Predictions of a model fitted to DFT for real and hypothetical materials.

When the (010) surface of Ba2CuTaTe5 (P1) is calculated with ML-r²SCAN, the vacuum work function is 4.66 eV.

When a (112) slab of Pr-Zn-Ga-Ru compound Pr3Zn5Ga9Ru2 (P42/mmc) is calculated with ML-r²SCAN, the vacuum work function is 3.92 eV.

We ran ML-r²SCAN on the (111) surface of Ba2ZrSbO6 (Fm-3m) and found that its vacuum work function is 3.09 eV.

We ran ML-r²SCAN on a (150) slab of indium platinum silicide In2Pt4Si3 (Cmce) and found that its vacuum work function is 4.65 eV.